Read every value below as a machine-learned estimate of what the stated method would give, not as a calculation or measurement. Some random noise has been added.

For Cr at an interstitial site held at a vacancy whose nearest neighbours include three Si in Ge (Fd-3m), the ML-predicted HSE06 trapping energy (energy released when the neutral cluster binds one more neutral interstitial) is 3.8 eV.
For H at an interstitial site trapped by the vacancy-centred Sb2V cluster in silicon, the interstitial trapping energy (energy before capture minus energy after, neutral charge states throughout) expected from ML-predicted HSE06 is 2.5 eV.
The neutral-pair binding energy obtained with ML-predicted HSE06 for the 1NN complex of Zn occupying one La site with Cu at a site normally held by Al in LaAlO3 (R-3c) is 0.5 eV.
For one Ti atom in place of a host La atom with a single Ag interstitial as its nearest neighbour in rhombohedral LaAlO3, ML-predicted HSE06 gives the complex binding energy (sum of the two neutral formation energies minus that of the neutral pair) as about 3.7 eV.
In the case of an interstitial Cu atom directly beside the Cl_i defect in Ge, the neutral-pair binding energy from ML-predicted HSE06 is about 0.8 eV.
If ML-predicted HSE06 is used for a defect pair in Ge (Fd-3m) with the Al_i defect next to substitutional Zn, the resulting pair binding energy (energy of the isolated neutral defects minus that of the neutral pair) is 1.9 eV.
As for Be substituting for Ge at the interface of In on Ge(110) (remark: an idealized interface), the minimum segregation energy (interface minus semiconductor interior, at the most favourable site) with ML-predicted r2SCAN comes out at about -0.2 eV.
The ML-predicted r2SCAN result for the work of separation after relaxation of an interface holding P at 3/4 monolayer coverage between Sn(100) and rock salt-type VC(001) (remark: not checked against measurements) is 0.0 J/m2.
According to ML-predicted HSE06, the binding energy for the nearest-neighbour configuration of the Zr_Si substitutional defect and Sc on a host lattice site in silicon (remark: all defects neutral) equals 2.0 eV.
Entry for Ge at a site normally held by W and the Se monovacancy on neighbouring sites in WSe2 (P63/mmc): ML-predicted HSE06 binding energy (separated minus paired, all defects neutral) = 1.1 eV.
The table lists the ML-predicted HSE06 complex binding energy (sum of the two neutral formation energies minus that of the neutral pair) for a defect pair in rutile SnO2 with N substituting for O next to W on the Sn sublattice as 1.98 eV.
